* In0.0625Al0.8125Ga0.125N–In0.125Al0.1875Ga0.6875N heterointerface (substrate: GaN(0001)): ML-HSE06 with spin–orbit coupling (remark: this method failed a lab check) barrier height for electrons going from In0.0625Al0.8125Ga0.125N to In0.125Al0.1875Ga0.6875N -0.9 eV
* MnGe3Se4 (R3m, rhombohedral), Se diffusion via vacancies, ion charge: -2, path: the easiest: ML-HSE06 on a learned potential's paths migration energy 0.9 eV
* melt-quenched amorphous Ga–Te–S (36 at.% Ga, 46 at.% Te and 18 at.% S): ML-r²SCAN+rVV10 (remark: a learned potential made the glass) formation energy relative to the pure elements -0.3 eV per atom
* InLa2Sb3 (Cc, monoclinic), La_i, at the allowed chemical potentials that minimize its formation energy: ML-r²SCAN+rVV10 with HSE06 band edges (remark: further charges may be stable) formation energy for EF in the middle of the band gap 2.7 eV